CsNaNbOF5 (P4/nmm, tetragonal) | ML-r²SCAN | high-frequency dielectric constant ε∞ 2.2
LaCrSn3 (P6_3/mmc, hexagonal) | ML-r²SCAN (remark: without LO-TO splitting) | maximum zone-center phonon frequency (no LO-TO splitting) 217 1/cm
Hf5Sn3 on InGaP2(110) | ML-r²SCAN | interface energy E_int -0.3 J/m2
P6_3/mmc Mo2GaC(0001)/Fm-3m Au(111) junction, fit 2 | ML-r2SCAN+rVV10 (remark: this method failed a lab check) | work of interfacial separation 3.9 J/m2
monolayer HfSe2 supported on MoSi2(110) | ML-r2SCAN+rVV10 with HSE06 band edges (remark: this method failed a lab check) | Schottky barrier height for electrons 0.2 eV
GaSb/In0.0625Ga0.9375Sb heterostructure, pseudomorphic on InP(001) | ML-HSE06 + spin-orbit coupling (remark: this method failed a lab check) | ΔEv (GaSb relative to In0.0625Ga0.9375Sb) 0.0 eV
BaAl(BO3)F2 (P-62c), Si on B's site, in the growth that favours it most | ML-r2SCAN with HSE06 band edges (remark: further charges may be stable) | E_form (EF at midgap) 1.0 eV
SrCu4Be (P-6m2, hexagonal) | ML-r²SCAN | estimated E_gap 0.0 eV
ZrMo2 on AlGaN2(0001) | ML-r2SCAN with HSE06 band edges (remark: this method failed a lab check) | Schottky barrier height for electrons 1.1 eV
Li2SnSe3(1 1 0) (C2/c, monoclinic), from the bulk band edges | ML-HSE | valence band maximum below the vacuum level 6.0 eV
LaOCl(001) (matlockite structure)/Os(0001) interface | ML-r2SCAN+rVV10 with HSE06 band edges | Schottky barrier height for electrons 2.0 eV
a-Ge31Si10Se59 | ML-r2SCAN+D3 (remark: a learned potential made the glass) | form. energy -0.2 eV atom⁻¹